Estimated by a model fitted to DFT

ML-estimated HSE06 run on monoclinic HfO2 in P2_1/c, #14, F_O-Mo_Hf pair finished: binding energy (positive if they attract) (Fermi level at the conduction band's bottom) = 0.89 eV
ML-HSE06 run on theta-Al2O3 in C2/m, Cu on Al's site next to a vacancy of O finished: binding energy (positive if they attract) (Cu_Al(0) + v_O(+2) → Cu_Al–v_O(+2)) = 0.99 eV
ML-estimated HSE06 run on 4H-SiC in P63mc, Pt on Si's site next to vanadium (V, which isn't a vacancy) on Si's site (remark: shallow levels aren't counted) finished: transition level above valence band (+1/0) = 0.84 eV
ML-HSE06 run on monoclinic ZrO2 in P21/c, K on Zr's site next to Ta on Zr's site finished: binding energy (positive if they attract) (K_Zr(-3) + Ta_Zr(0) → K_Zr–Ta_Zr(-3)) = 0.18 eV